| Compound | Symmetry | Method | Splitting of the top two valence bands [eV] |
|---|---|---|---|
| RaTa2Se6 | P-31m | ML-r2SCAN+rVV10 | 0.02 |
| Fr2RbH3Ru | R-3m | ML-r2SCAN+rVV10 | 0.01 |
| C$_{8}$H$_{12}$Cl$_{4}$ | P2$_{1}$/c, #14 | ML-r2SCAN+rVV10 | 0.00 |
| Ba6Sn3Sb2P28 | R3m | ML-r2SCAN+rVV10 | 0.04 |
| InMg$_{2}$K$_{2}$Cl$_{7}$ | I4/mmm, #139 | ML-r2SCAN+rVV10 | 0.41 |
| AcO2 | C2/m | ML-r2SCAN+rVV10 | 0.10 |
| ZnInGaSnN4 | P2/m | ML-r2SCAN | 0.01 |
| MnSi$_{17}$N$_{24}$ | Pm, #6 | ML-r2SCAN | 0.29 |
| NdSbO4 | I41/a | ML-r2SCAN | 0.00 |
| C4H4Ag2O4S | P21/c | ML-r2SCAN+rVV10 | 0.00 |
| BaEr2S4 | Pnma | ML-r2SCAN | 0.02 |
| C4H6N11NaO2 | C2/c | ML-r2SCAN+rVV10 | 0.00 |
| OCoCl2 | P3m1 | ML-r2SCAN+rVV10 | 0.01 |
| Tl$_{7}$Br$_{9}$ | Pa$\bar{3}$, #205 | ML-r2SCAN+rVV10 | 0.00 |
| NaW2O4F5 | P1 | ML-r2SCAN+rVV10 | 0.10 |
| Si$_{36}$H$_{26}$S$_{4}$ | P$\bar{1}$, #2 | ML-r2SCAN+rVV10 | 0.11 |